Task: estimate the ML model of a dielectric-dependent hybrid+SOC result for Sr0.5Pb0.5TiO3/La0.5Bi0.5GaO3 on La0.5Y0.5Ga0.25Sc0.75O3(001) (remark: this method failed a lab check).
Answer: hole barrier from the first layer into the second 0.41 eV

Q: What does an ML model of the study of adsorption in HSE06+D4 (starting from r²SCAN's structures) give for an AuCaCoGePt₄(104) slab (space group P4/mmm, #123)?
A: The adsorption energy of H by HSE06+D4 is -0.83 eV.

Task: estimate the ML-DFT-r2SCAN result for lithium barium orthosilicate (Li₂BaSiO₄) (space group P2₁/c, #14).
Answer: hole mass 4.5 m_e

Task: estimate the ML-r²SCAN+rVV10 result for Rb2Sc2PaTe6 (space group C2/m).
Answer: electron effective mass 1.65 m_e

Q: What does ML-DFT-r2SCAN give for amorphous Co₇₈B₁₃Nb₆Al₃ (remark: a learned potential made the glass)?
A: The density is 8.39 g/cm³.

Task: estimate the ML-DFT-r2SCAN result for InPd₄Ti₃ (space group Pmma, #51).
Answer: predicted band gap 0.00 eV

Task: estimate the ML model of the study of a defect (r²SCAN+rVV10, against HSE06's band edges) result for a hydrogen interstitial in B₂C₁₈F₁₂O₄ (space group P2₁/c, #14) (remark: further charges may be stable).
Answer: defect's formation energy in mid-gap, under the growth that favours it 1.63 eV

Q: What does ML-r²SCAN+rVV10 give for CoGaS (space group Pca21)?
A: The formation energy is -0.38 eV/atom.

Task: estimate the ML-DFT-HSE06 result for Bi2CoGaO6 (space group Cm).
Answer: electronic permittivity 5.53

Q: What does ML-DFT-HSE06 give for Zr3TiGe4F24 (space group Fd-3m)?
A: The electronic permittivity is 2.37.

Q: What does ML-DFT-r2SCAN give for B₄MoRh₂ (space group Immm, #71)?
A: The shear modulus is 149 GPa.

Task: estimate the ML-DFT-r2SCAN result for Pb₄Pu₅ (space group P6₃/mcm, #193).
Answer: predicted band gap 0.00 eV